Estimates, from a fitted model

# ML-estimated Debye temperature θ_D [K]; ML-estimated melting point [K]
Al2CuTb, 390, 1400
Ti0.59Ta0.41, 198, 1900
Ca2Mn3As2O2, 299, 1600
ZrO13, 262, 410
Cs0.93K1.07, 54.9, 330
BaCrFeSi2, 346, 1400
Cs2Mo15Se19, 185, 1400
Ca0.39Sr0.61Pd3P, 227, 1400
FeH10N2SeF5, 340, 490
Rh2FeIn, 286, 1600
Pm-3m Mg3CdN, 442, 1200
Fe0.08Nb1.92CSi, 497, 2300
FeSb0.9P0.1Rh2, 294, 1500
CeP2H2O8, 361, 910
Ca(GaRh)2, 268, 1400
Tl0.3TaS1.9Se0.1, 212, 1600
EuLiP, 316, 1600
Co2NbTe2, 233, 1400
B2CFe2Gd, 516, 1900
LuAgP2, 293, 1400
Zr5Ge2.59Ru0.41, 331, 2300
Co0.37Ir0.88Ge, 282, 1400
TaCrGe, 375, 1900
Cr2GeC0.85As0.15, 470, 1600
Pnma Bi3Pd, 130, 680
ZrSiRh, 399, 2300
GeGaW, 382, 1500
VN0.06C0.94, 911, 2800
CeAgIn2, 194, 1200
SrNi2, 250, 1200
Sc1.02Ir2In0.98, 312, 2100
AuAs2V2, 276, 1400